Values estimated by a neural network for materials that may not exist.

We ran ML-r²SCAN on Ti4Sn3GeO16 (C2/c, #15) and found that its mean atomic volume is 10.7 Å³/atom.